Estimates for ideal, clean interfaces

Sn(100)/rhombohedral oxyfluoride-type YOF(0001) by ML-estimated r²SCAN+rVV10 (remark: this method failed a lab check: a work of adhesion's change between two substrates) => reversible work per unit area to separate the interface into two free surfaces 0.32 J/m²
film of perovskite YCrO₃(001) on cubic InAs(110) by ML-estimated r²SCAN+rVV10 => work per unit area to separate the interface into two free surfaces 0.82 J/m²